Estimated by a model fitted to DFT

We ran surrogate r²SCAN+rVV10 on CaFe2O4-type SrY2O4(001) with a hexagonal Nb3S4(10-10) overlayer (remark: this method failed a lab check: work of separation) and found that its ideal work of separation (W_sep) is 1.69 J/m2. We ran surrogate r²SCAN+rVV10 on orthorhombic SrSnO3(010) with a tetragonal ZrSiSe(001) overlayer (remark: this method failed a lab check: work of separation) and found that its ideal work of separation (W_sep) is 0.45 J/m2. When delafossite PtCoO2(01-12) with a MAX-phase Zr2InN(0001) overlayer is calculated with surrogate r²SCAN+rVV10, the ideal work of separation (W_sep) is 4.45 J/m2. When zircon-type YVO4(100) with a hexagonal NbSe2(0001) overlayer is calculated with surrogate r²SCAN+rVV10 (remark: this method failed a lab check: work of separation), the ideal work of separation (W_sep) is 0.38 J/m2. When monoclinic ScNbO4(010) with an orthorhombic Mg2SiO4(010) overlayer is calculated with surrogate r²SCAN+rVV10, the ideal work of separation (W_sep) is 1.71 J/m2. We ran surrogate r²SCAN+rVV10 on Zn(0001) in contact with thortveitite-structured Sc2Si2O7(110) (remark: this method failed a lab check: a work of adhesion's change between two substrates) and found that its separation work is 0.42 J/m2. When Fm-3m RbF(100) on Immm RbO(001) is calculated with surrogate r²SCAN+rVV10, the ideal work of separation (W_sep) is 0.24 J/m2. When cation-ordered rock-salt Li3NbO4(100) with a tetragonal TmOI(001) overlayer is calculated with surrogate r²SCAN+rVV10, the ideal work of separation (W_sep) is 0.27 J/m2.